Estimated by a model fitted to DFT

Calculations on tetragonal CoGa₃ (111) on tetragonal FeNi (101) with ML-predicted r2SCAN+rVV10 yield a work of separation of 3.08 J/m^2.
Calculations on iridium (001) deposited on antimony trioxide (100) with ML-predicted r2SCAN+rVV10 (remark: this method failed a lab check: a work of adhesion's change between two substrates) yield a work of separation of 1.04 J/m^2.
With ML-predicted r2SCAN+rVV10, we obtain for tetragonal iron platinum (001) on cubic BaMoO₃ (110) a work of separation of 2.47 J/m^2.
With ML-predicted r2SCAN+rVV10, we obtain for face-centered cubic rhodium (110) on tetragonal Pd₄Se (100) a work of separation of 3.85 J/m^2.
With ML-predicted r2SCAN+rVV10, we obtain for I4/mmm MoSi2(001) on Pm-3m TmAu(110) a work of separation of 3.02 J/m^2.
Calculations on P-3m1 Li2CeP2(0001) on P63/mmc WS2(0001) with ML-predicted r2SCAN+rVV10 yield a work of separation of 0.38 J/m^2.
Calculations on Fm-3m Cu(110) on Fm-3m LiBr(100) with ML-predicted r2SCAN+rVV10 (remark: this method failed a lab check: work of separation) yield a work of separation of 0.51 J/m^2.
With ML-predicted r2SCAN+rVV10, we obtain for Fm-3m Ag(110) on Fm-3m CdF2(111) (remark: this method failed a lab check: work of separation) a work of separation of 0.73 J/m^2.
Calculations on orthorhombic chromium monoboride (010) on tetragonal silver indium selenide (110) with ML-predicted r2SCAN+rVV10 (remark: this method failed a lab check: work of separation) yield a work of separation of 2.22 J/m^2.
Calculations on tetragonal diplatinum silicide (101) on orthorhombic Cs₂P₃ (001) with ML-predicted r2SCAN+rVV10 (remark: this method failed a lab check: work of separation) yield a work of separation of 0.52 J/m^2.
With ML-predicted r2SCAN+rVV10, we obtain for orthorhombic Na₂PtO₂ (001) on trirutile magnesium antimonate (100) a work of separation of 1.5 J/m^2.
With ML-predicted r2SCAN+rVV10, we obtain for CsCl-type HoMg (100) on tetragonal zinc diphosphide (001) (remark: this method failed a lab check: work of separation) a work of separation of 2.19 J/m^2.
Calculations on hexagonal PtSb (101̄0) on Pu2C3-type yttrium sesquicarbide (100) with ML-predicted r2SCAN+rVV10 yield a work of separation of 1.9 J/m^2.
With ML-predicted r2SCAN+rVV10, we obtain for trigonal Ti₃O (0001) on hexagonal LiPd (0001) a work of separation of 4.62 J/m^2.
Calculations on hexagonal tantalum disilicide (101̄0) on tetragonal InGaP₂ (112) [zincblende (110)] with ML-predicted r2SCAN+rVV10 (remark: this method failed a lab check: work of separation) yield a work of separation of 1.95 J/m^2.
With ML-predicted r2SCAN+rVV10, we obtain for hexagonal YCu₅ (101̄0) on orthorhombic Rb₂Se₃ (110) (remark: this method failed a lab check: work of separation) a work of separation of 1.99 J/m^2.
Calculations on Pm-3m ThTe(111) on Fm-3m PtIn2(111) with ML-predicted r2SCAN+rVV10 yield a work of separation of 2.19 J/m^2.
Calculations on P6/mmm ThIr5(11-21) on Fm-3m Li2Te(111) with ML-predicted r2SCAN+rVV10 (remark: this method failed a lab check: work of separation) yield a work of separation of 1.63 J/m^2.
With ML-predicted r2SCAN+rVV10, we obtain for Pmmn Cu3Al(021) on Pnma Ru4Si3(001) a work of separation of 4.05 J/m^2.
Calculations on trigonal barium zincate (011̄2) on defect chalcopyrite zinc indium telluride (100) with ML-predicted r2SCAN+rVV10 yield a work of separation of 0.51 J/m^2.
With ML-predicted r2SCAN+rVV10, we obtain for CaF2-type nickel disilicide (110) on titanium dioxide (110) (P4₂/mnm) (remark: this method failed a lab check: work of separation) a work of separation of 0.77 J/m^2.
Calculations on hexagonal holmium (0001) on cubic vanadium nitride (100) with ML-predicted r2SCAN+rVV10 yield a work of separation of 2.9 J/m^2.
Calculations on orthorhombic InGaN₂ (010) [wurtzite (10-10)] on tetragonal Si₃Ge (110) [diamond structure (100)] with ML-predicted r2SCAN+rVV10 yield a work of separation of 2.49 J/m^2.
Calculations on Pm-3n Cr3Si(100) on P-62m Pt2Ge(10-10) with ML-predicted r2SCAN+rVV10 yield a work of separation of 4.26 J/m^2.
Calculations on titanium disilicide (001) (Fddd) on hexagonal NbAu₂ (101̄0) with ML-predicted r2SCAN+rVV10 yield a work of separation of 4.15 J/m^2.
Calculations on tetragonal InGaSb₂ (001) [zincblende (100)] on cubic cesium fluoride (100) with ML-predicted r2SCAN+rVV10 yield a work of separation of 0.35 J/m^2.
With ML-predicted r2SCAN+rVV10, we obtain for body-centered cubic lithium (110) on orthorhombic copper germanide (100) a work of separation of 1.91 J/m^2.
With ML-predicted r2SCAN+rVV10, we obtain for tetragonal tin dioxide (110) on cubic YNiBi (110) a work of separation of 1.71 J/m^2.
Calculations on Cmcm Ta3N5(001) on P-3m1 SnSe2(0001) with ML-predicted r2SCAN+rVV10 yield a work of separation of 0.56 J/m^2.
Calculations on P63/mmc WB2(0001) on Cmc21 WP2(010) with ML-predicted r2SCAN+rVV10 yield a work of separation of 3.74 J/m^2.
Calculations on tetragonal tin (110) on trigonal platinum diselenide (0001) with ML-predicted r2SCAN+rVV10 yield a work of separation of 0.53 J/m^2.
With ML-predicted r2SCAN+rVV10, we obtain for orthorhombic AlO₂H (100) on tetragonal BaZrN₂ (001) a work of separation of 0.7 J/m^2.